At the ML-r2SCAN level, As2 O7 Pb1 (P2$_1$) shows a bulk modulus of 46.8 GPa.

According to ML-r2SCAN, amorphous Si48Ta27La25 oxide (remark: a learned potential made the glass) has an estimated gap with tail states of 4.11 eV.

According to ML-r²SCAN with HSE06's shift, amorphous Ta48Al32Te20 oxide (remark: a learned potential made the glass; this method failed a lab check) has an estimated Tauc gap of 4.44 eV.

According to ML-r²SCAN+U, Au1 O4 V1 (P$\bar{1}$) has an estimated band gap of 1.48 eV.

According to ML-DD-RSH-CAM, interstitial hydrogen in Lu1 Nb1 O4 (I4$_1$/a) (remark: further charges may be stable) has a transition level above valence band (0/-1) of 5.26 eV.

According to ML-r2SCAN, In1 Ru5 Ta4 (Pm$\bar{3}$m) has a shear modulus of 72 GPa.

According to ML-r2SCAN, La3 Ru3 Zn1 (P2$_1$/m) has a shear modulus of 19.6 GPa.

At the ML-r2SCAN level, the (101) surface of Cu2 Pt1 (Pnma) shows a work function of 4.92 eV.

According to ML-HSE06, zirconium at the lanthanum position in alpha-La$_2$WO$_6$ (remark: further charges may be stable) has a transition level above valence band (+1/0) of 3.56 eV.

At the ML-r2SCAN level, the (0001) surface of O6 Pa1 Pb2 Rb3 (P$\bar{3}$m1) shows a surface energy of 0.25 J/m2.

At the ML-r2SCAN level, Sn in Ag at 900 K shows a free energy of segregation to grain boundaries of -0.13 eV.

At the ML-r²SCAN+rVV10 level, a-Si$_{28}$As$_{25}$B$_{47}$ (at.%) (remark: a learned potential made the glass) shows a formation energy of 0.06 eV/atom.

According to ML-HSE06 + spin-orbit coupling, Al0.0625Ga0.9375As0.8125Sb0.1875/Al0.625Ga0.375As0.8125Sb0.1875 on InP(001) (remark: this method failed a lab check) has an electron barrier from the first layer into the second of 0.51 eV.

According to ML-r²SCAN+rVV10, Ga13 Ru3 Sr2 (Amm2) has a shear modulus of 51 GPa.

According to an ML model of a dielectric-dependent hybrid + spin-orbit coupling, a β-AlGa$_{0.75}$In$_{0.25}$O$_3$/β-Al$_{1.5}$In$_{0.25}$Ga$_{0.25}$O$_3$ heterostructure, strained to β-Al$_{0.25}$In$_{0.25}$Ga$_{1.5}$O$_3$ (010) (remark: this method failed a lab check) has an electron barrier from the first layer into the second of 0.34 eV.

According to ML-r²SCAN+rVV10 with HSE06 band edges, Al(001) on PbWO4(101) (scheelite structure) has an electron barrier of 1.41 eV.